According to ML-r²SCAN, neutral V_Zn in YZnSn (F-43m, no. 216) (Zn-rich) has a defect formation enthalpy ΔHf of 0.03 eV.